CuIn₂SnO₆ (R3, No. 146) by ML-r2SCAN+U -> shear modulus G 61 GPa
ZnTiO₃ (R3c, No. 161), phosphorus at an interstitial site (Pᵢ) by an ML model of the study of a defect (r2SCAN, against HSE06's band edges, with one trapped carrier's self-interaction removed) (remark: further charges may be stable) -> ΔE_f of the defect at midgap under optimal growth conditions for its formation -0.42 eV
TaFe₉Al₂ (P4/mmm, No. 123) by ML-r²SCAN -> bare plasma frequency ω_pl 3.07 eV
TeAs₂SeO₄ (P23, No. 195), (211) face by ML-r²SCAN -> ionization potential 5.94 eV